- WN(10-10) on a TiCoSb(110) substrate: ML-r2SCAN+rVV10 with HSE06 band edges (remark: this method failed a lab check) electron barrier 0.5 eV
- Mg2MoO4(SeO3) [P2_1, #4], evaluated at temperature T = 300 K: ML-DFT (r2SCAN) isotopically pure lattice thermal conductivity 2.0 W/(m K)
- In0.4375Al0.5625As/Al0.25Ga0.75As on a (110) GaAs substrate: ML-HSE06 + spin-orbit coupling (remark: this method failed a lab check) hole barrier from the first layer into the second 0.0 eV
- amorphous La78Co22 oxide: ML-r2SCAN+rVV10 (remark: a learned potential made the glass) Young's modulus 78 GPa
- a-Ge41As13S46 (at.%): ML-r2SCAN+rVV10 (remark: a learned potential made the glass) Young's modulus 33 GPa
- Li2Pt3P [R-3m, #166], (0001)-oriented surface: ML-DFT (r2SCAN) surface energy 0.9 J/m2
- Sr4GeSe5 [I4, #79]: ML-r2SCAN+rVV10 electron effective mass 0.4 m_e
- amorphous Ge79Zr21 oxide: ML-r2SCAN+rVV10 (remark: a learned potential made the glass) density 4.1 g/cm³